Surrogate-model predictions

Task: estimate the ML-hybrid DFT (HSE06) result for Be_C–Be_C in diamond (carbon).
Answer: complex binding energy (Fermi level at the conduction band minimum, > 0 is attractive) -4.55 eV